Please note that all values here are machine-learned estimates of the indicated method's results, not actual calculations or measurements. Some random noise has been added.

The predicted neutral-pair binding energy (positive when the pair is more stable than its separate neutral parts) for the first-neighbour pair formed by an added Cr atom on top of the layer and one Se atom in place of a host S atom in monolayer MoS2, using ML-HSE06, is -0.1 eV.
According to ML-HSE06, the total cluster binding energy for the BAs2V complex in silicon (remark: all defects neutral) equals 3.8 eV.
Method: ML-HSE06; property: interstitial-to-cluster binding energy; structure: an extra Ti atom between lattice sites trapped by a vacant site bordered by one Se in substitutional positions in silicon (remark: all defects neutral); value: 2.8 eV.
Going by ML-HSE06, the trap binding energy (last interstitial only, all species neutral, positive if trapped) for interstitial Au trapped by a vacant site bordered by three Sb in substitutional positions in germanium should be 3.0 eV.
The ML-r2SCAN functional places the minimum segregation energy (interface minus semiconductor interior, at the most favourable site) for amorphous Sc0.9Hf0.1O1.55 on Si(001) with the Ru_i defect at the interface (remark: an idealized interface; a learned potential made the glass) at 0.05 eV.
This section concerns the first-neighbour pair formed by an interstitial B atom and one vanadium atom in an interstitial position in ZrSiO4, whose pair stabilization energy (energy saved by combining two neutral defects into a neutral complex) in ML-HSE06 is about 0.93 eV.
